Properties predicted by machine learning:

Formula & Symmetry & System & Method & Remark & Result \\
\hline
PbHf0.5Ge0.5O3/SrHf0.25Ti0.75O3 on KNbO3(001) & - & - & an ML model of a dielectric-dependent hybrid+SOC & this method failed a lab check & conduction band offset (SrHf0.25Ti0.75O3 relative to PbHf0.5Ge0.5O3) -0.22 eV \\
K2PbZn2Se4 & C2/m & - & ML-r2SCAN+rVV10 & - & predicted VBM–CBM gap 1.63 eV \\
At1 F6 Na1 & R-3, no. 148 & Na_At & ML-HSE06 hybrid DFT & further charges may be stable & (+/0) donor level above the valence band 1.38 eV \\
Ag2 B2 Se1 Te3 & Fm-3m, no. 225 & - & ML-r2SCAN and r2SCAN+rVV10 & - & static dielectric constant κ 13.4 \\
MnTi/ZrO2 interface & - & - & ML-r2SCAN meta-GGA & a learned potential made the glass & unrelaxed work of separation 3.98 J/m^2 \\
amorphous Sc50Hf28La22 oxynitride with 11% N & - & - & ML-r2SCAN+rVV10 & a learned potential made the glass & E-modulus 123 GPa \\
TaNi3(001) with a zinc-blende BN(110) overlayer & - & - & ML-r2SCAN+rVV10 & this method failed a lab check & work of separation 2.49 J/m^2 \\
InGaN2(100) [wurtzite (11-20)] contacted by TiAl3(112) & - & - & ML-r2SCAN+rVV10 with HSE06 band edges & this method failed a lab check & Schottky barrier to the conduction band -0.21 eV \\
Ba2 Ge1 Hf5 O18 Ra4 & P-3m1, no. 164 & - & ML-r2SCAN meta-GGA & - & high-frequency dielectric constant ε∞ 4.39 \\
Cu1 Ir1 Mn2 & P4/mmm, no. 123 & - & ML-r2SCAN meta-GGA & - & predicted VBM–CBM gap 0.00 eV \\
Ge6 Te20 V3 & Fm-3m, no. 225 & single Te ↔ V site swap, charge: 0 & ML-r2SCAN meta-GGA & - & energy cost of swapping two nearby atoms 1.97 eV \\
Na3RhAg2Sn3 & Pnma & (111) surface & ML-r2SCAN meta-GGA & - & E_vac − EF 3.18 eV \\
Pd1 Sc3 Se1 & Cmcm, no. 63 & - & ML-r2SCAN meta-GGA & - & predicted VBM–CBM gap 0.00 eV \\
amorphous Ti52Au32Sn16 oxide & - & - & ML-r2SCAN+rVV10 & a learned potential made the glass & mass density 6.23 g cm⁻³ \\
junction between YInO3 and YGaO3 (substrate: NaSbO3(001)) & - & - & an ML model of a dielectric-dependent hybrid+SOC & this method failed a lab check & valence band offset (YInO3 relative to YGaO3) 0.51 eV \\
Tl(0001) bonded to M′-fergusonite-structured YTaO4(010) & - & - & ML-r2SCAN+rVV10 & this method failed a lab check & work of separation 0.38 J/m^2 \\
Ga1 Nb6 Pb2 Ru4 Ta3 & P4mm, no. 99 & - & ML-r2SCAN meta-GGA & - & plasma frequency 3.13 eV \\
Ag2 Cl6 K1 Sc1 & C2/m, no. 12 & (111) slab, from the bulk band edges & ML-HSE06 hybrid DFT & - & ionization potential 7.35 eV \\
Nb6PtAg & Pm-3 & (221) surface & ML-RPBE & - & oxygen adsorption energy calculated with the RPBE functional -2.45 eV \\
amorphous Si76Ta24 oxynitride with 12% N & - & - & ML-r2SCAN meta-GGA & a learned potential made the glass & formation energy -2.64 eV per atom \\
Co3 Cr1 Hf2 & I4/mmm, no. 139 & (001) slab & ML-r2SCAN meta-GGA & - & γ_surf 2.49 J/m^2 \\
a-Y2O3-Al2O3-SiO2 (31.9 mol% SiO2 and 26.1 mol% Al2O3, balance Y2O3) & - & - & an ML model of a learned potential & - & mass density 4.07 g cm⁻³ \\
Al2Ge & I4/mmm & (111) surface & ML-r2SCAN+rVV10 & - & γ_surf 0.75 J/m^2 \\
Ba1 Ca2 O9 Tc3 & I4/mmm, no. 139 & - & ML-HSEsol & - & ΔEf -2.32 eV per atom \\